Estimates for ideal, clean interfaces

Task: estimate the ML-predicted r²SCAN+rVV10 result for Cmce LaOS(110)/Fm-3m HfO2(111).
Answer: W_sep 0.79 J/m2

Task: estimate the ML-predicted r²SCAN+rVV10 result for Cmcm ScGe2(010)/P-6m2 NbN(10-10).
Answer: W_sep 2.26 J/m2

Task: estimate the ML-predicted r²SCAN+rVV10 result for R-3m TlBiTe2(0001)/R-3c Ga2O3(10-11).
Answer: W_sep 0.56 J/m2

Q: What does ML-predicted r²SCAN+rVV10 give for Ag(111) on HfSi(210) (FeB structure) (remark: this method has passed no lab check, and failed one on pairs that react)?
A: The W_sep is 2.2 J/m2.

Task: estimate the ML-predicted r²SCAN+rVV10 result for Pca21 CoAsS(010)/I4/mcm AgAuF4(100).
Answer: W_sep 0.85 J/m2

Q: What does ML-predicted r²SCAN+rVV10 give for P212121 KAs(001)/R-3m CuGaO2(01-12)?
A: The W_sep is 0.57 J/m2.

Q: What does ML-predicted r²SCAN+rVV10 give for R-3c TeO3(10-11)/Pn-3m SiC2N4(100)?
A: The W_sep is 1.25 J/m2.

Task: estimate the ML-predicted r²SCAN+rVV10 result for Fm-3m InTe(100)/Pm-3m Cu3Au(100).
Answer: W_sep 1.55 J/m2

Task: estimate the ML-predicted r²SCAN+rVV10 result for P6222 TaGe2(0001)/Pna21 ZnGeN2(010) (remark: this method failed a lab check: work of separation).
Answer: W_sep 2.31 J/m2

Task: estimate the ML-predicted r²SCAN+rVV10 result for Fm-3m Cu(111) on R-3m NaErS2(10-11) (remark: this method failed a lab check: work of separation).
Answer: W_sep 1.1 J/m2

Task: estimate the ML-predicted r²SCAN+rVV10 result for F-43m ThNiSn(110)/P4mm BaTiO3(110).
Answer: W_sep 1.66 J/m2

Q: What does ML-predicted r²SCAN+rVV10 give for Pnma NiSi(001)/Fd-3m YIr2(100)?
A: The W_sep is 4.59 J/m2.

Task: estimate the ML-predicted r²SCAN+rVV10 result for C2/m Ni3Sn4(100)/Pnma NdBO3(100) (remark: this method failed a lab check: work of separation).
Answer: W_sep 1.3 J/m2

Q: What does ML-predicted r²SCAN+rVV10 give for P63/mmc Ru(10-10)/Fm-3m CaTe(100) (remark: this method failed a lab check: work of separation)?
A: The W_sep is 1.63 J/m2.

Task: estimate the ML-predicted r²SCAN+rVV10 result for Pm-3m TmIn3(100)/Pm-3m YPt3(100).
Answer: W_sep 3.82 J/m2

Task: estimate the ML-predicted r²SCAN+rVV10 result for Im-3m K(100)/Fm-3m ZrO2(110) (remark: this method failed a lab check: work of separation).
Answer: W_sep 0.52 J/m2

Q: What does ML-predicted r²SCAN+rVV10 give for Cmcm TaB(001)/Im-3m Mo(100)?
A: The W_sep is 5.71 J/m2.

Q: What does ML-predicted r²SCAN+rVV10 give for Fm-3m Cu(111)/I-42d SiO2(110) (remark: this method failed a lab check: work of separation)?
A: The W_sep is 1.19 J/m2.

Task: estimate the ML-predicted r²SCAN+rVV10 result for R-3m Pt2Te3(0001) on I-42d CuInSe2(110) (remark: this method failed a lab check: work of separation).
Answer: W_sep 0.29 J/m2

Task: estimate the ML-predicted r²SCAN+rVV10 result for P63/mmc MoS2(0001)/P3121 AlPO4(10-10).
Answer: W_sep 0.21 J/m2

Task: estimate the ML-predicted r²SCAN+rVV10 result for Pm-3m HfIr3(100)/Pm-3n Cr3Si(100).
Answer: W_sep 5.45 J/m2

Q: What does ML-predicted r²SCAN+rVV10 give for P63/mmc Cr2AlC(0001)/P63/mmc K3P(10-10) (remark: this method failed a lab check: work of separation)?
A: The W_sep is 0.79 J/m2.

Q: What does ML-predicted r²SCAN+rVV10 give for Fm-3m ZrN(100)/P63/mmc Ta2GaC(0001)?
A: The W_sep is 2.84 J/m2.

Task: estimate the ML-predicted r²SCAN+rVV10 result for Pm-3n Nb3Au(111)/P4/nmm CuMnAs(100).
Answer: W_sep 3.25 J/m2

Task: estimate the ML-predicted r²SCAN+rVV10 result for Fm-3m NiSi2(111)/R-3m Ge4As2Te7(0001) (remark: this method failed a lab check: work of separation).
Answer: W_sep 0.54 J/m2

Q: What does ML-predicted r²SCAN+rVV10 give for Pnma Pt2Ge3(201)/P-3m1 Ni2In3(01-11)?
A: The W_sep is 1.89 J/m2.

Task: estimate the ML-predicted r²SCAN+rVV10 result for Immm V3B4(001)/I41md NbAs(101).
Answer: W_sep 3.79 J/m2

Q: What does ML-predicted r²SCAN+rVV10 give for Fm-3m Cs2TeBr6(111)/R-3m CdCl2(0001)?
A: The W_sep is 0.2 J/m2.

Task: estimate the ML-predicted r²SCAN+rVV10 result for Pm-3m NiAl(111)/F-43m CuBr(111)A (remark: this method failed a lab check: work of separation).
Answer: W_sep 2.04 J/m2

Task: estimate the ML-predicted r²SCAN+rVV10 result for P63/mmc MoTe2(0001)/I41/amd YPO4(100).
Answer: W_sep 0.38 J/m2

Q: What does ML-predicted r²SCAN+rVV10 give for Pnma Co2Si(001)/Pm-3m TiIr3(111)?
A: The W_sep is 4.73 J/m2.

Q: What does ML-predicted r²SCAN+rVV10 give for I4/mmm Pt2Si(112) on Pm-3m SrMg(100)?
A: The W_sep is 3.24 J/m2.